# Properties predicted by machine learning for real and hypothetical materials (not first-principles results)

At the ML-r²SCAN+U level, Ti7As14P2PbO56 (Cm, no. 8) (remark: without LO-TO splitting) shows a highest zone-center phonon frequency of 1117 cm-1.
At the ML-DFT-r2SCAN level, BAlF5·2H2O (Imma) (remark: without LO-TO splitting) shows a highest zone-center phonon frequency of 3775 cm-1.
At the ML-DFT-r2SCAN level, AlAg4OF8 (Cmme, no. 67) (remark: without LO-TO splitting) shows a highest zone-center phonon frequency of 764 cm-1.
According to ML-DFT-r2SCAN, Ba5V3O12F (P6_3/m, no. 176) (remark: without LO-TO splitting) has a highest zone-center phonon frequency of 897 cm-1.
According to ML-DFT-r2SCAN, SrGe7P10 (C2221) (remark: without LO-TO splitting) has a highest zone-center phonon frequency of 427 cm-1.
At the ML-DFT-r2SCAN level, selenium(VI) oxide (P2_1/c, no. 14) (remark: without LO-TO splitting) shows a highest zone-center phonon frequency of 1027 cm-1.
According to ML-r²SCANh, yttrium metaborate (P-1, no. 2) (remark: without LO-TO splitting) has a highest zone-center phonon frequency of 1533 cm-1.
At the ML-r²SCAN+U level, La2ZnNiO6 (R-3m, no. 166) (remark: without LO-TO splitting) shows a highest zone-center phonon frequency of 681 cm-1.
At the ML-r²SCAN+rVV10 level, NaCd2GaTe4 (P-1, no. 2) (remark: without LO-TO splitting) shows a highest zone-center phonon frequency of 221 cm-1.
According to ML-DFT-r2SCAN, Ti14Mn15Ge2Pd6 (Pc, no. 7) (remark: without LO-TO splitting) has a highest zone-center phonon frequency of 318 cm-1.
According to ML-PBEsol+U, K3ZnF6 (P21/c) (remark: without LO-TO splitting) has a highest zone-center phonon frequency of 449 cm-1.
According to ML-DFT-r2SCAN, AgSnP14 (Pnma) (remark: without LO-TO splitting) has a highest zone-center phonon frequency of 469 cm-1.